# Output of a DFT surrogate for known or invented materials (not simulated directly)

formula & symmetry & functional & result \\
\hline
K4Ce3NpS8 & R-3m & ML-r2SCAN+rVV10 shifted to the HSE06 gap & refractive index at 589 nm for light polarized along c 2.1 \\
Ag2TcCl6 & R-3 & ML-r2SCAN+rVV10 & vibrational free energy F$_{vib}$ at T = 50 K 28 meV/atom \\
LaMnNi2 & Fm-3m & ML-r2SCAN & cell volume per atom 17 A^3/atom \\
KRb3Al5Cu3Te11 & C2/c & ML-r2SCAN+rVV10 & crystal density 4.5 g/cm^3 \\